an ML model of the study of adsorption in HSE06+D4 (starting from r2SCAN's structures) gives As1 Co1 Sb1(100) (P21/c) a H adsorption energy (HSE06+D4) of -0.2 eV.